Surrogate-model predictions for real and hypothetical materials.

## La₂PtAu₃Ti₄ in P-4m2, No. 115
ML-DFT-r2SCAN results
DOS(E_F) (with SOC): 0.74 per eV per atom